Estimates, from a fitted model

Columns: ML-estimated formation enthalpy [eV/atom]; ML-estimated shear modulus G [GPa]; ML-estimated Debye temperature [kelvin]; ML-estimated coefficient of thermal conductivity [W m⁻¹ K⁻¹]; ML-estimated bulk modulus K [gigapascals]
YLa3Te6: -1.73, 26, 203, 0.9, 54
Ce3In0.9B0.1N0.92: -0.96, 40, 234, 3.4, 70
Nd0.97La0.03CoO2.985: -2.59, 90, 471, 4.1, 172
Zr2MnSn: -0.46, 51, 301, 7.8, 112
Co2C6 (P21/c): 0.34, 110, 748, 34, 191
Al67Cu20.6W12.4: -0.21, 78, 467, 31, 120
BeFe5: -0.03, 80, 485, 36, 151
AgTeNO: -0.01, 10, 149, 1.7, 30.1
CaCoBr2Cl2: -1.65, 9, 178, 1.2, 18.6
Bi3W3O11: -1.80, 46, 270, 2.7, 86
MnPb3: 0.04, 15, 127, 8, 40.5
In0.04Ir1.96S3: -0.47, 80, 343, 11, 170
Fe3Ir: -0.07, 79, 354, 31, 176
Ti3Al11: -0.35, 75, 603, 33, 96
HfAl1.76Zn1.24: -0.44, 76, 399, 45, 108
Ti3Co4: -0.34, 57, 400, 11, 175